{"formula": "non-crystalline 50Al2O3·36.1MgO·13.9P2O5", "xc": "ML-r2SCAN", "remark": "a learned potential made the glass", "static dielectric constant": 7.50}
{"formula": "non-crystalline 27.4Ta2O5·20.7Y2O3·35.6HfO2·16.3GeO2", "xc": "ML-r2SCAN", "remark": "a learned potential made the glass", "static dielectric constant": 17.6}
{"formula": "amorphous As56S32Te12", "xc": "ML-r2SCAN", "remark": "a learned potential made the glass", "static dielectric constant": 13.1}
{"formula": "non-crystalline Zr32Si20S48", "xc": "ML-r2SCAN", "remark": "a learned potential made the glass", "static dielectric constant": 18.3}
{"formula": "non-crystalline 59.3HfO2·34.9SiO2·5.8La2O3", "xc": "ML-r2SCAN", "remark": "a learned potential made the glass", "static dielectric constant": 13.4}
{"formula": "amorphous Ge84Ti8Te4Hf4 oxide", "xc": "ML-r2SCAN", "remark": "a learned potential made the glass", "static dielectric constant": 6.76}
{"formula": "non-crystalline 81.7SiO2·13.6ZnO·4.7B2O3", "xc": "ML-r2SCAN", "remark": "a learned potential made the glass", "static dielectric constant": 4.44}
{"formula": "non-crystalline 37.4Ta2O5·25.2Ga2O3·37.4GeO2", "xc": "ML-r2SCAN", "remark": "a learned potential made the glass", "static dielectric constant": 12.1}
{"formula": "non-crystalline Ge4Sb35Se61", "xc": "ML-r2SCAN", "remark": "a learned potential made the glass", "static dielectric constant": 24.7}
{"formula": "non-crystalline 56.7SnO2·20.3ZnO·16SiO2·7La2O3", "xc": "ML-r2SCAN", "remark": "a learned potential made the glass", "static dielectric constant": 14.2}
{"formula": "non-crystalline 67GeO2·24.7WO3·3.1Bi2O3·5.2TiO2", "xc": "ML-r2SCAN", "remark": "a learned potential made the glass", "static dielectric constant": 7.5}
{"formula": "amorphous Si41Al31B15Zr13 oxide", "xc": "ML-r2SCAN", "remark": "a learned potential made the glass", "static dielectric constant": 6.27}